Ga₃Nb₅Be₃B₃ (space group Pmma)
functional: ML-r²SCAN
minimum reflectance of the dip: 48 %

Mn₄Ba₃O₁₂ (space group Im3̄)
functional: ML-r²SCAN
minimum reflectance of the dip: 16 %

ZnCu₃Ni₃ (space group P6₃/m)
functional: ML-r²SCAN
minimum reflectance of the dip: 53 %

WTaNaKO₆ (space group P3̄m1)
functional: ML-r²SCAN
minimum reflectance of the dip: 1 %